ML-r2SCAN+rVV10 gives the NbB2 (10-11)/cubic ZnS (110) interface (remark: this method failed a lab check) a work of separation of 0.93 J/m². ML-r2SCAN+rVV10 gives the InGaSb2 (100) [zincblende (110)]/HgCdTe2 (001) [zincblende (100)] interface (remark: this method failed a lab check) a work of separation of 0.39 J/m². ML-r2SCAN+rVV10 predicts that the ScAlN2 (100) [wurtzite (11-20)]/RbF (100) interface (remark: this method failed a lab check) has a work of separation of 0.92 J/m². ML-r2SCAN+rVV10 predicts that the ThIr5 (11-21)/BiSe2 (100) interface (remark: this method failed a lab check) has a work of separation of 2.75 J/m². ML-r2SCAN+rVV10 gives the CaHCl (001)/GaGeTe (0001) interface, fit 2 (remark: this method failed a lab check) a work of separation of 0.20 J/m². ML-r2SCAN+rVV10 gives the Cu (100)/CuScO2 (10-10) interface (remark: this method failed a lab check) a work of separation of 1.19 J/m². ML-r2SCAN+rVV10 predicts that Fd-3m PrMg2(110) on Fm-3m Cu(100) (remark: this method failed a lab check) has a work of separation of 2.50 J/m². ML-r2SCAN+rVV10 predicts that the InGa3N4 (010) [wurtzite (11-20)]/GaPO4 (10-10) interface (remark: this method failed a lab check) has a work of separation of 1.02 J/m². ML-r2SCAN+rVV10 predicts that the Mg2Si (110)/PrAlO3 (10-14) interface (remark: this method failed a lab check) has a work of separation of 1.47 J/m². ML-r2SCAN+rVV10 gives the MgAu (111)/Ge (111) interface (remark: this method failed a lab check) a work of separation of 1.92 J/m². ML-r2SCAN+rVV10 gives Fm-3m ScS(100) on Fddd TiSi2(001), fit 2 (remark: this method failed a lab check) a work of separation of 1.55 J/m². ML-r2SCAN+rVV10 predicts that Fm-3m Cu(111) on P-1 Bi4O7(010) (remark: this method failed a lab check) has a work of separation of 0.95 J/m². ML-r2SCAN+rVV10 gives the Pd2B (010)/tetragonal PbTiO3 (210) interface (remark: this method failed a lab check) a work of separation of 1.29 J/m². ML-r2SCAN+rVV10 gives P212121 As2O5(100) on I4/mmm Pt2Si(101) (remark: this method failed a lab check) a work of separation of 1.27 J/m². ML-r2SCAN+rVV10 gives the TaS2 (0001)/CuCrO2 (1-102) interface (remark: this method failed a lab check) a work of separation of 0.86 J/m². ML-r2SCAN+rVV10 predicts that the TmAu (111)/α-W (110) interface (remark: this method failed a lab check) has a work of separation of 3.25 J/m².